Rough figures, taken from calculations and perturbed at random

InGaAs2 (P-4m2), Ag_i^+1, ordered zinc-blende
functional: approximate r2SCAN
migration barrier (in all three dimensions): 0.36 eV

Si2N2O (Cmc21), interstitial hydrogen diffusion, orthorhombic, charge -1
functional: approximate r2SCAN
energy barrier for diffusion (excluding formation) (along [0 1 0]): 0.91 eV

LaAlO3, mobile interstitial Br carrying total charge -1, rhombohedral
functional: approximate r2SCAN
energy barrier for diffusion (excluding formation) (in all three dimensions): 1.57 eV

HfZrO4 (Pc), Li in interstitial configuration in the +1 charge state, ordered ferroelectric
functional: approximate r2SCAN
migration enthalpy (along [1 0 0]): 1.09 eV

Y3Al5O12 (Ia-3d), diffusing He interstitials with charge 0, garnet
functional: approximate r2SCAN
migration barrier (along [1 -1 1]): 1.08 eV

rutile titanium dioxide, vanadium interstitial migration, 5+ charge state
functional: approximate r2SCAN meta-GGA
remark: In r2SCAN a form with the displaced host atom further from the guest, or the host further rearranged, lies up to 0.3 eV below the lowest compact form
ΔEm ([0 0 1] direction): 0.59 eV

BAs (F-43m), Ti_B-V_B pair in the -2 charge state, zinc-blende
functional: approximate r2SCAN
remark: In r2SCAN, at the lowest form, the triplet lies only +0.22 eV from the closed shell before it relaxes, and it has a path only in the smaller cell
activation energy for migration (in all three dimensions): 3.64 eV

GaP, Ca on interstitial sites, q = +2, zinc-blende
functional: approximate HSE06
diffusion barrier (in all three dimensions): 1.93 eV

InP, In-site Fe with an adjacent In vacancy in the -3 charge state, zinc-blende, unpaired electrons: 5
functional: approximate HSE06
migration enthalpy (in all three dimensions): 2.29 eV

SnO2, Mo on interstitial sites, q = +3, rutile, unpaired electrons: 3
functional: approximate r2SCAN
remark: At the lowest form or the saddle a carrier is only weakly bound, and spreads over much of the supercell; If the spin changes on the way, to 1 unpaired electrons, the barrier in r2SCAN could be as low as 1.38 eV; If the spin changes on the way, to 1 unpaired electrons, the barrier in HSE06 could be as low as 1.51 eV
migration barrier (along [1 0 0]): 1.49 eV

YF3 (Pnma), interstitial zirconium diffusion, orthorhombic, charge +4
functional: approximate r2SCAN
remark: The lowest form's or the saddle's largest moves, in the smaller cell and then in HSE06, add up to over 0.8 Å, so HSE06's value is less sure
hopping barrier for long-range diffusion (along [0 1 0]): 1.43 eV

Y2O3, interstitial Fe atoms with charge 0, bixbyite, unpaired electrons: 2
functional: approximate r2SCAN
migration barrier (in all three dimensions): 1.44 eV

HfSiO4, P atom at an interstitial site in charge state +5, zircon-type
functional: approximate HSE06
remark: r2SCAN's barrier changed by -0.31 eV from the smaller supercell to the larger, so it may not be converged in the cell's size; In r2SCAN a form with the displaced host atom further from the guest, or the host further rearranged, lies up to 0.6 eV below the lowest compact form
long-range migration barrier (along [0 0 1]): 1.36 eV

BN (P63/mmc), Cu migration by the interstitial mechanism, hexagonal, charge 0, unpaired electrons: 1
functional: approximate HSE06
migration barrier (within the (0 0 1) plane): 0.14 eV

LiTaO3 (R3c), F_O–V_O pair with charge +3, rhombohedral
functional: approximate r2SCAN
remark: The guest and the vacancy have formal charges of one sign, so they may repel, and be kept together only by the definition
migration enthalpy (in all three dimensions): 0.96 eV

HfO2, P in interstitial configuration, q = -1, polar orthorhombic
functional: approximate HSE06
long-range migration barrier (along [1 0 0]): 0.45 eV

bcc Mo, Cr on Mo moving with a neighbouring V_Mo
functional: approximate r2SCAN
migration barrier (in all three dimensions): 1.37 eV

ZrSiO4 (I41/amd), interstitially diffusing C with charge +4, zircon-type
functional: approximate HSE06
migration energy (along [0 0 1]): 2.05 eV

SiO2 (P3221), S_O–V_O complex in charge state +2, α-quartz
functional: approximate r2SCAN
remark: r2SCAN's barrier changed by +0.54 eV from the smaller supercell to the larger, so it may not be converged in the cell's size; The r2SCAN search in 72 sites also met a path whose top is at only about 2.7 eV; The lowest form's or the saddle's largest moves, in the smaller cell and then in HSE06, add up to over 0.8 Å, so HSE06's value is less sure
energy barrier for diffusion (excluding formation) (in all three dimensions): 3.83 eV

CaF2 (Fm-3m), migration of interstitial Al, fluorite-type, charge +1
functional: approximate r2SCAN
hopping barrier for long-range diffusion (in all three dimensions): 0.97 eV

ZnTe (F-43m), mobile interstitial Mo with charge 0, zinc-blende
functional: approximate r2SCAN
remark: The search reached its limit of time before it had tried every likely hop, so a lower path is likelier than usual; At the highest saddle the closed shell isn't the lowest electronic state; If the spin changes on the way, to 4 unpaired electrons, the barrier in r2SCAN could be as low as 0.58 eV; If the spin changes on the way, to 4 unpaired electrons, the barrier in HSE06 could be as low as 0.59 eV; If the spin changes on the way, to 2 unpaired electrons, the barrier in r2SCAN in the smaller cell could be as low as 1.16 eV
migration barrier (in all three dimensions): 2.05 eV

MoS2, Br interstitial in the -1 charge state, bulk 2H
functional: approximate HSE06
remark: r2SCAN's barrier changed by -0.31 eV from the smaller supercell to the larger, so it may not be converged in the cell's size
activation energy for migration (within the (0 0 1) plane): 0.86 eV

ZrO2 (P21/c), +2 state of Zn(i), monoclinic
functional: approximate HSE06
migration enthalpy (within the (1 0 0) plane): 2.36 eV

Ga2O3, substitutional C on the O sublattice diffusing with a O vacancy carrying total charge 0, β-phase
functional: approximate HSE06
migration barrier (along [0 1 0]): 3.01 eV